Surrogate-model predictions

Calculations on a Cs2S(100) [Pnma]/PbSb2O6(10-12) [P-31m] junction with ML-predicted r2SCAN+rVV10 yield a work of separation of 1.08 J/m².

With ML-predicted r2SCAN+rVV10, we obtain for a Ni(110) [Fm-3m]/Mo(110) [Im-3m] junction a work of separation of 5.08 J/m².

Calculations on a NiMnSb(100) [F-43m]/CaZn2As2(0001) [P-3m1] junction with ML-predicted r2SCAN+rVV10 (remark: this method failed a lab check: work of separation) yield a work of separation of 1.81 J/m².

With ML-predicted r2SCAN+rVV10, we obtain for Fe(110) on NiSi(011) (MnP structure) (remark: this method has passed no lab check, and failed one on pairs that react) a work of separation of 3.91 J/m².

Calculations on P-3m1 CaO2H2(0001) on R-3m B6P(0001) with ML-predicted r2SCAN+rVV10 yield a work of separation of 0.3 J/m².

With ML-predicted r2SCAN+rVV10, we obtain for a C(111) [Fd-3m]/BaMg2P2(10-11) [P-3m1] junction a work of separation of 1.2 J/m².

With ML-predicted r2SCAN+rVV10, we obtain for Cmcm ScSi(001) on Im-3m K(110) a work of separation of 0.72 J/m².

With ML-predicted r2SCAN+rVV10, we obtain for a Cr5B3(101) [I4/mcm]/K2PtS2(011) [Immm] junction (remark: this method failed a lab check: work of separation) a work of separation of 1.35 J/m².

Calculations on a ZrMo2(100) [Fd-3m]/Ga2AsP(112) [P-4m2] [zincblende (110)] junction with ML-predicted r2SCAN+rVV10 (remark: this method failed a lab check: work of separation) yield a work of separation of 3.45 J/m².

With ML-predicted r2SCAN+rVV10, we obtain for P63/mmc Sr(10-10) on Fm-3m Pb(100) a work of separation of 1.22 J/m².

With ML-predicted r2SCAN+rVV10, we obtain for F-43m SiC(110) on Cmcm SnSe(010) a work of separation of 1.32 J/m².

Calculations on Pnma NiGe(101) on Fd-3m C(110) with ML-predicted r2SCAN+rVV10 (remark: this method failed a lab check: work of separation) yield a work of separation of 3.81 J/m².